| Compound | Method | Remark | Separation work [J/m^2] |
|---|---|---|---|
| Cu(111) on ZrSi(210) (FeB structure) | ML-r2SCAN+rVV10 | this method failed a lab check | 2.9 |
| zinc(0001)/antimony trioxide (100) stack | ML-r2SCAN+rVV10 | this method failed a lab check | 0.3 |
| nickel(001)/tin dioxide (110) stack | ML-r2SCAN+rVV10 | this method failed a lab check | 2.1 |
| tantalum(110)/lithium chloride (110) stack | ML-r2SCAN+rVV10 | this method failed a lab check | 0.7 |
| Al3Sc(111) on Mo5Si3(101) (W5Si3 structure) | ML-r2SCAN+rVV10 | this method failed a lab check | 3.3 |
| antimony(0001)/zinc aluminate (001) stack | ML-r2SCAN+rVV10 | this method failed a lab check | 0.4 |
| palladium(001)/molybdenum diboride (01−12) stack | ML-r2SCAN+rVV10 | this method failed a lab check | 4.1 |
| aluminum(001)/lanthanum scandate (010) stack | ML-r2SCAN+rVV10 | this method failed a lab check | 1.5 |
| Sn(100) on TaC(110) (rock salt structure) | ML-r2SCAN+rVV10 | this method failed a lab check | 2.5 |
| tungsten(110)/zirconium disilicide (001) stack | ML-r2SCAN+rVV10 | this method failed a lab check | 4.2 |
| Sr(111) on MoN(0001) (δ-MoN structure) | ML-r2SCAN+rVV10 | this method failed a lab check | 2.6 |
| zirconium(0001)/ruthenium dioxide (101) stack | ML-r2SCAN+rVV10 | this method failed a lab check | 5.9 |
| CuZn(110)/osmium dioxide (110) stack | ML-r2SCAN+rVV10 | this method failed a lab check | 2.0 |
| iridium(111)/lanthanum hexaboride (111) stack | ML-r2SCAN+rVV10 | this method failed a lab check | 3.1 |
| iridium(111)/SrO-terminated strontium titanate (001) stack | ML-r2SCAN+rVV10 | this method failed a lab check | 0.9 |
| cobalt aluminide (110)/N-terminated molybdenum mononitride (11−20) stack | ML-r2SCAN+rVV10 | this method failed a lab check | 2.3 |